Surrogate-model predictions

Crystal	System	Functional	Remark	Result
monoclinic HfO2	complex of the Cu_Hf substitutional defect and one Zr atom in place of a host Hf atom at nearest-neighbour separation	ML-HSE06	shallow levels aren't counted	energy of the +1/0 transition below the conduction band bottom 5.17 eV
θ-Al2O3	Cd_Al substitution paired with Li at an Al site	ML-estimated HSE06	-	energy lowering upon pairing, Cd_Al(-1) + Li_Al(-1) → Cd_Al–Li_Al(-2) -0.13 eV
4H-SiC	nearest-neighbor pair of substitutional P on the Si sublattice and Ag at a C site	estimated HSE06	-	binding energy for all-neutral constituents 3.33 eV